Surrogate-model predictions

hexagonal Zr(0001) on top of cubic NdMg$_{2}$(110)
functional: ML-predicted r2SCAN+rVV10
work of separation per unit area: 2.4 J/m2

Pm-3m SrMg(100) on P63mc InN(11-20)
functional: ML-predicted r2SCAN+rVV10
remark: this method failed a lab check: work of separation
work of separation per unit area: 2.45 J/m2

cubic Ti$_{3}$AlC(110) on top of cubic Fe(100)
functional: ML-predicted r2SCAN+rVV10
work of separation per unit area: 5.08 J/m2

hexagonal Nb$_{3}$Se$_{4}$(11$\bar{2}$0) on top of orthorhombic Pt$_{2}$Ge$_{3}$(100)
functional: ML-predicted r2SCAN+rVV10
work of separation per unit area: 1.31 J/m2

tetragonal Nb$_{5}$Si$_{3}$(100) on top of cubic HfN(100)
functional: ML-predicted r2SCAN+rVV10
work of separation per unit area: 2.74 J/m2

AgMg(110) on NaTaO3(001) (orthorhombic perovskite structure)
functional: ML-predicted r2SCAN+rVV10
remark: this method failed a lab check: a work of adhesion's change between two substrates
interface separation energy: 1 J/m2

Fm-3m PaAs(100) on I4/mcm Fe2B(101)
functional: ML-predicted r2SCAN+rVV10
work of separation per unit area: 3.42 J/m2

cubic ScAl$_{3}$(110) on top of orthorhombic CaB$_{2}$O$_{4}$(001)
functional: ML-predicted r2SCAN+rVV10
remark: this method failed a lab check: work of separation
work of separation per unit area: 0.66 J/m2

hexagonal Ti$_{5}$Si$_{3}$(0001) on top of cubic YRh$_{2}$(100)
functional: ML-predicted r2SCAN+rVV10
work of separation per unit area: 4.4 J/m2

tetragonal MnF$_{2}$(100) on top of cubic BeTe(110)
functional: ML-predicted r2SCAN+rVV10
work of separation per unit area: 0.73 J/m2

Fd-3m YPt2(100) on I-42d ZnGeP2(100)
functional: ML-predicted r2SCAN+rVV10
remark: this method failed a lab check: work of separation
work of separation per unit area: 2.84 J/m2

orthorhombic TiB(101) on top of rhombohedral KLuS$_{2}$(10$\bar{1}$1)
functional: ML-predicted r2SCAN+rVV10
remark: this method failed a lab check: work of separation
work of separation per unit area: 1.53 J/m2

cubic Ca(111) on top of cubic HfO$_{2}$(111)
functional: ML-predicted r2SCAN+rVV10
remark: this method failed a lab check: work of separation
work of separation per unit area: 0.96 J/m2

Fd-3m Pd13Te3(100) on Fm-3m PbTe(100)
functional: ML-predicted r2SCAN+rVV10
remark: this method failed a lab check: work of separation
work of separation per unit area: 1.54 J/m2

cubic TiRe(100) on top of tetragonal Fe$_{2}$B(001)
functional: ML-predicted r2SCAN+rVV10
work of separation per unit area: 5.06 J/m2

I-42d CuGaSe2(110) on Cc Cu2SiSe3(010)
functional: ML-predicted r2SCAN+rVV10
work of separation per unit area: 1.15 J/m2